Approximate values from a learned model (not calculations):

Q: What does ML-DFT-r2SCAN give for the (112) surface of Li2HfTeO6 (Pnn2)?
A: The surface energy per unit area is 1.38 J/m2.

Task: estimate the ML-r2SCAN with HSE06 band edges result for vanadium on the Rb site in Rb₃TlV₂O₈ (rubidium thallium vanadium oxide) (P3̄m1, no. 164) (Δμ at the growth limit of lowest defect ΔH_f) (remark: further charges may be stable).
Answer: formation energy with the Fermi level at midgap 2.58 eV